# Learned estimates of DFT results for materials that may not exist (not first-principles results)

Task: estimate the ML model of a dielectric-dependent hybrid + spin-orbit coupling result for the interface of KNbO3 with SrHfO3, coherently strained to (001)-oriented LaGaO3 (remark: this method failed a lab check).
Answer: valence band offset Ev(KNbO3) − Ev(SrHfO3) 0.26 eV

Q: What does an ML model of a dielectric-dependent hybrid + spin-orbit coupling give for AgTaO3/BaSnO3 on BaSnO3(001) (remark: this method failed a lab check)?
A: The valence band offset Ev(AgTaO3) − Ev(BaSnO3) is 0.89 eV.